Estimates only: a machine-learned model predicted what each named method would give, and no value below is a calculation or measurement. Some random noise has been added.

The ML-predicted HSE06 hybrid DFT number for the incremental interstitial binding energy of the complex formed when the carbon interstitial joins a vacancy decorated with three C on adjacent substitutional sites in Si-I (remark: all defects neutral) is 2.7 eV.
Note on N(F)-S(F) in calcium difluoride (CaF2) (Fm-3m): binding energy (isolated defects minus complex) for neutral defects with ML-predicted HSE06 hybrid DFT is 3.5 eV.
We consider the Znᵢ–P(Ge) center in diamond-cubic germanium, for which the ML-predicted HSE06 hybrid DFT binding energy of the complex for neutral defects (> 0 is attractive) is 0.9 eV.
Note on P at the Se position adjacent to Sc at the Zn position (P_Se–Sc_Zn) in zinc blende ZnSe: pairing energy (positive means attraction) for neutral defects with ML-predicted HSE06 hybrid DFT is about 2.5 eV.
The ML-predicted HSE06 hybrid DFT result for the pair binding energy (energy released on pairing) for neutral defects of rhenium replacing silicon next to manganese replacing germanium (Re_{Si}–Mn_{Ge}) in zinc-blende Si0.5Ge0.5 (ordered alloy phase) is about 1.73 eV.
What does ML-predicted r2SCAN meta-GGA give for the segregation energy per dopant atom of phosphorus on the Ge sublattice in the interfacial region of a-TiZrO4/Ge(001) (remark: an idealized interface; a learned potential made the glass)? -1.5 eV.
For a system consisting of the platinum interstitial bound to a vacancy with four C on neighbouring lattice sites in Si (remark: all defects neutral), the ML-predicted HSE06 hybrid DFT stepwise interstitial binding energy is about 1.3 eV.
If ML-predicted HSE06 hybrid DFT is used for the vacancy-dopant cluster P2SV in germanium (Ge), the resulting overall cluster binding energy (all species neutral, positive when more stable than the fully separated parts) is about 5.3 eV.
For one titanium atom in an interstitial position at the interface of a-Ho2Si2O7 on Si(001) (remark: an idealized interface; a learned potential made the glass), the dopant segregation energy (best interface site relative to the semiconductor interior, negative if the interface is preferred) expected from ML-predicted r2SCAN meta-GGA is about -4.5 eV.
The ML-predicted r2SCAN meta-GGA number for the work of separation of W(110)/TaN-terminated tungsten carbide-type TaN(10-11) with oxygen at a coverage of 0.83 ML between film and substrate (remark: not checked against measurements) is 1.6 J/m².
The entry for As on O's site next to F on O's site in theta-Al2O3 (C2/m) records the ML-predicted HSE06 hybrid DFT association energy (neutral defects, positive if bound) as 3.1 eV.
The predicted interfacial work of separation (both surfaces relaxed, impurity retained by the one that binds it more strongly) for NbN(110) coated with W(110), with carbon at 0.42 monolayer coverage at the boundary (remark: this method has passed no lab check, and failed one on pairs that react), using ML-predicted r2SCAN+rVV10, is 4.2 J/m².
For a system consisting of RuAl(110) deposited over nitrogen at a coverage of 0.56 ML on SrHfO3(001) (remark: not checked against measurements), the ML-predicted r2SCAN meta-GGA relaxed work of separation (cost per unit area of detaching the film, with the impurity on the more favourable face) is about 1.10 J/m².
For an overlayer of Be(0001) on YB2(10-11) with nitrogen at 11.4 atoms per nm² at the buried interface (remark: this method has passed no lab check, and failed one on pairs that react), the relaxed separation work (lower of the values for leaving the impurity on the film or on the substrate) at the ML-predicted r2SCAN+rVV10 level of theory is about 2.1 J/m².
The ML-predicted HSE06 hybrid DFT functional places the attachment energy (one extra neutral interstitial joining a neutral cluster, positive if bound) for the F_i defect bound to the S2V complex in α-germanium at about 2.01 eV.
With the ML-predicted HSE06 hybrid DFT functional, the binding energy E_b (positive = bound) for neutral pair from neutral constituents for a vacant Si site paired with Zn on the Si site in 3C-SiC works out to about 0.6 eV.
